# Properties predicted by machine learning for possibly hypothetical materials (not first-principles results)

ML-DFT-r2SCAN run on Na2MgCrRe2B6P12 in Cm, temperature: 300 finished: average lattice thermal conductivity κ_L at 300 K without isotope scattering (Boltzmann transport equation, r2SCAN) = 13.5 W/m-K
ML-r2SCAN+U+rVV10 run on CrFBr in Pmmn, T = 300 K finished: lattice contribution to thermal conductivity in the isotopically pure limit = 4.4 W/m-K
ML-DFT-r2SCAN run on FeTiTe in F-43m, T = 300 K finished: lattice contribution to thermal conductivity in the isotopically pure limit = 27.4 W/m-K
ML-DFT-r2SCAN run on AuAlO2 in P6_3/mmc, T = 300 K finished: lattice contribution to thermal conductivity in the isotopically pure limit = 40 W/m-K
ML-r2SCAN+rVV10 run on GaSiPSe in P3m1, T = 300 K finished: lattice contribution to thermal conductivity in the isotopically pure limit = 37 W/m-K
ML-DFT-r2SCAN run on Rb2K4CdP2Te in R-3m, T = 300 K finished: lattice contribution to thermal conductivity in the isotopically pure limit = 0.74 W/m-K
ML-DFT-r2SCAN run on SrMnTeO6 in P312, at 300 K finished: lattice contribution to thermal conductivity in the isotopically pure limit = 10.3 W/m-K
ML-r2SCAN+rVV10 run on Cd2GeS4 in I-4, T = 300 K finished: lattice contribution to thermal conductivity in the isotopically pure limit = 4.7 W/m-K
ML-r2SCAN+rVV10 run on Zn3InAlSe6 in R3 finished: average lattice thermal conductivity κ_L at 300 K without isotope scattering (Boltzmann transport equation, r2SCAN) = 5.2 W/m-K
ML-r2SCAN+U run on MnSn4(AsO4)6 in R-3, at 300 K finished: lattice contribution to thermal conductivity in the isotopically pure limit = 1.97 W/m-K
ML-DFT-r2SCAN run on Al8SbP7 in F-43m finished: average lattice thermal conductivity κ_L at 300 K without isotope scattering (Boltzmann transport equation, r2SCAN) = 47 W/m-K
ML-DFT-r2SCAN run on ZnInAgSe2S in C2/c, T = 300 K finished: lattice contribution to thermal conductivity in the isotopically pure limit = 1.02 W/m-K
ML-r2SCAN+rVV10 run on K8Ga2Ge2Se11 in Pnma, T = 300 K finished: lattice contribution to thermal conductivity in the isotopically pure limit = 0.40 W/m-K
ML-DFT-r2SCAN run on HfZrOsPdSb2 in R3m, temperature: 300 finished: average lattice thermal conductivity κ_L at 300 K without isotope scattering (Boltzmann transport equation, r2SCAN) = 12.6 W/m-K
ML-DFT-r2SCAN run on Na3Tl3Si2Ag6Te10 in P-3m1, temperature: 300 finished: average lattice thermal conductivity κ_L at 300 K without isotope scattering (Boltzmann transport equation, r2SCAN) = 0.240 W/m-K
ML-r2SCAN+rVV10 run on Fr2MnSnTe4 in Fddd, T = 300 K finished: lattice contribution to thermal conductivity in the isotopically pure limit = 0.35 W/m-K
ML-DFT-r2SCAN run on Ga2BH4NO5 in P-1, T = 300 K finished: lattice contribution to thermal conductivity in the isotopically pure limit = 4.8 W/m-K
ML-DFT-r2SCAN run on Cd3Cu17O20 in Pmm2, temperature: 300 finished: average lattice thermal conductivity κ_L at 300 K without isotope scattering (Boltzmann transport equation, r2SCAN) = 6.0 W/m-K
ML-DFT-r2SCAN run on AgRuF7 in P2_1/c, T = 300 K finished: lattice contribution to thermal conductivity in the isotopically pure limit = 0.91 W/m-K
ML-DFT-r2SCAN run on tin(II) oxide carbodiimide (Sn2O(CN2)) in Pccn, T = 300 K finished: lattice contribution to thermal conductivity in the isotopically pure limit = 1.77 W/m-K
ML-r2SCAN+U+rVV10 run on WTeCl3 in C2/c, T = 300 K finished: lattice contribution to thermal conductivity in the isotopically pure limit = 1.14 W/m-K
ML-r2SCAN+rVV10 run on Bi2GeS5 in P2_1/c finished: average lattice thermal conductivity κ_L at 300 K without isotope scattering (Boltzmann transport equation, r2SCAN) = 0.76 W/m-K
ML-DFT-r2SCAN run on GaGeCN in P3m1, temperature: 300 finished: average lattice thermal conductivity κ_L at 300 K without isotope scattering (Boltzmann transport equation, r2SCAN) = 225 W/m-K
ML-DFT-r2SCAN run on Zn2TeO5 in Pna21, at 300 K finished: lattice contribution to thermal conductivity in the isotopically pure limit = 2.60 W/m-K
ML-DFT-r2SCAN run on Rb3BiO4 in P-1, T = 300 K finished: lattice contribution to thermal conductivity in the isotopically pure limit = 0.79 W/m-K
ML-DFT-r2SCAN run on Mg3AsP in Pm-3m finished: average lattice thermal conductivity κ_L at 300 K without isotope scattering (Boltzmann transport equation, r2SCAN) = 3.3 W/m-K
ML-DFT-r2SCAN run on LaCrTe3 in Pnma, at 300 K finished: lattice contribution to thermal conductivity in the isotopically pure limit = 2.08 W/m-K
ML-r2SCAN+rVV10 run on Ba2Zr3S8 in C2/m, T = 300 K finished: lattice contribution to thermal conductivity in the isotopically pure limit = 2.41 W/m-K
ML-r2SCAN+rVV10 run on Ru2SeS3 in P2_1 finished: average lattice thermal conductivity κ_L at 300 K without isotope scattering (Boltzmann transport equation, r2SCAN) = 23.6 W/m-K
ML-DFT-r2SCAN run on strontium orthotitanate (Sr2TiO4) in I4/mmm, T = 300 K finished: lattice contribution to thermal conductivity in the isotopically pure limit = 6.0 W/m-K
ML-r2SCAN+rVV10 run on MgScInSe4 in Imma, at 300 K finished: lattice contribution to thermal conductivity in the isotopically pure limit = 5.3 W/m-K
ML-DFT-r2SCAN run on TlCuHfS3 in Cmcm, temperature: 300 finished: average lattice thermal conductivity κ_L at 300 K without isotope scattering (Boltzmann transport equation, r2SCAN) = 1.47 W/m-K